A fitted model's guesses for real and hypothetical materials.

- GaZn2CuSe4 (I-42m), P replacing Se (PSe), at the chemical potential limit most favorable to the defect: ML-r2SCAN with HSE06 band edges (remark: further charges may be stable) ΔE_f(q = -1) with the Fermi energy at the VBM 1.6 eV
- MgMoO4 (P-1): ML-r2SCAN+rVV10 shifted to the HSE06 gap ideal PCE at 0.5 μm absorber thickness (direct transitions only) 0 %
- Pd2AuY5 (I4/mcm): ML-r2SCAN meta-GGA longitudinal sound velocity 3.5 km s⁻¹
- Tl2GaCo13Ge3 (C2): ML-r2SCAN meta-GGA heat of formation with spin-orbit effects included 0.1 eV per atom